Estimated by a model fitted to DFT

## IGZO (InGaZnO₄) (P2/m, no. 10), P_Zn–Ti_In pair, chemically ordered alloy
estimated DFT-HSE06 results
binding energy (positive = bound) for P_Zn••• + Ti_In• ⇌ (P_Zn-Ti_In)••••: -0.62 eV

## beta-silicon carbide, Cl_C–Mg_C pair
ML-DFT-HSE06 results
remark: shallow levels aren't counted
charge-state transition level (+1/0) referenced to the VBM: 2.13 eV

## zinc-blende gallium arsenide, Cu_Ga–Na_Ga pair
ML-estimated DFT-HSE06 results
binding energy (positive = bound) for Cu_Ga× + Na_Ga× ⇌ (Cu_Ga-Na_Ga)×: 0.52 eV

## rutile germanium dioxide (P4₂/mnm, no. 136), gallium hopping between interstitial positions, q=+3
ML-predicted DFT-r2SCAN results
migration barrier: 0.31 eV

## corundum (alumina), Fe_Al–Nb_Al pair
ML-DFT-HSE06 results
binding energy (positive = bound) for Fe_Al• + Nb_Al•• ⇌ (Fe_Al-Nb_Al)•••: -0.69 eV

## ZrSiO4 (I41/amd), Hf on Zr's site next to a vacancy of Zr
estimated DFT-HSE06 results
binding energy (positive = bound) for neutral pair from neutral constituents: 0.08 eV

## cubic scandium oxide (Ia3̄, no. 206), Beᵢ–Crᵢ pair
ML-DFT-HSE06 results
remark: shallow levels aren't counted
charge-state transition level (+4/+3) referenced to the VBM: 2.47 eV

## wurtzite aluminum nitride, In_Al–Feᵢ pair
ML-DFT-HSE06 results
binding energy (positive = bound) for In_Al× + Feᵢ• ⇌ (In_Al-Feᵢ)•: 0.05 eV

## polar orthorhombic hafnium oxide (Pca2₁, no. 29), Feᵢ–Nᵢ pair
ML-estimated DFT-HSE06 results
remark: shallow levels aren't counted
charge-state transition level (+1/0) referenced to the VBM: 3.2 eV

## zinc-blende ZnS (F4̄3m, no. 216), zinc-vacancy-assisted migration of zinc-site scandium, q=-1
ML-predicted DFT-HSE06 results
migration barrier: 1.45 eV

## HfZrO4 (Pc), Ta on Hf's site next to interstitial Be, an ordered alloy
ML-predicted DFT-HSE06 results
binding energy (positive = bound) for Ta_Hf′ + Beᵢ× ⇌ (Ta_Hf-Beᵢ)′: 0.79 eV

## hexagonal lanthanum oxide (P3̄m1, no. 164), Be_La–Mnᵢ pair
ML-estimated DFT-HSE06 results
binding energy (positive = bound) for Be_La′ + Mnᵢ′ ⇌ (Be_La-Mnᵢ)′′: 1.03 eV

## hexagonal gallium nitride, Fᵢ–Oᵢ pair
surrogate DFT-HSE06 results
remark: shallow levels aren't counted
charge-state transition level (0/-1) referenced to the VBM: 1.08 eV

## cubic diamond (carbon), Si_C–Nᵢ pair
ML-estimated DFT-HSE06 results
remark: shallow levels aren't counted
charge-state transition level (+1/0) referenced to the VBM: 1.77 eV

## rutile tin dioxide, S_O–V_Sn pair
ML-predicted DFT-HSE06 results
binding energy (positive = bound) for S_O•••• + V_Sn× + h⁺ ⇌ (S_O-V_Sn)•••••: 7.88 eV

## wurtzite ZnO (P63mc), Sn on Zn's site next to Ta on Zn's site
estimated DFT-HSE06 results
binding energy (positive = bound) for Sn_Zn• + Ta_Zn• + e⁻ ⇌ (Sn_Zn-Ta_Zn)•: 0.22 eV